Task: estimate the ML-r2SCAN with HSE06 band edges result for the InGaP2(110)/LaGa2 interface (remark: this method failed a lab check).
Answer: electron barrier 0.74 eV